# ML estimates for real and hypothetical materials (not first-principles results)

We ran ML-r²SCAN and r²SCAN+rVV10 on Mg4ZnSe5 (space group R3m) and found that its static dielectric constant κ is 7.2. When Pb (001) deposited on ZrC (001) (rock salt type) is calculated with ML-r²SCAN+rVV10 (remark: this method failed a lab check), the ideal work of separation (W$_{sep}$) is 1.14 J/m2. When trigonal La$_2$O$_3$ (01$\bar{1}$1) on cubic Hg$_3$S$_2$Cl$_2$ (100) is calculated with ML-r²SCAN+rVV10 (remark: this method failed a lab check), the separation work is 0.81 J/m2. We ran ML-r²SCAN+rVV10 with HSE06 band edges on Fe(110) on In2O3(0001) (corundum structure) and found that its Schottky barrier Φ$_n$ is -0.62 eV.